Estimated by a model fitted to DFT

surrogate HSE06 predicts that a N(O)-Y(Be) pair in wurtzite BeO (space group No. 186) (remark: shallow levels aren't counted) has a (0/2-) thermodynamic transition level above the valence band edge of 8.89 eV.
surrogate HSE06 gives I on N's site next to Li on Al's site in wurtzite AlN (space group P63mc) (remark: shallow levels aren't counted) a (0/2-) thermodynamic transition level above the valence band edge of 5.34 eV.